Estimated by a model fitted to DFT

## zinc-blende SiC, Sb-on-C substitution immediately neighbouring substitutional B on the C site
estimated HSE06 results
binding energy evaluated at mid-gap: 0.65 eV

## monoclinic HfO2, Mo on Hf's site next to interstitial H
ML-estimated HSE06 results
binding energy of the +3 complex: -0.36 eV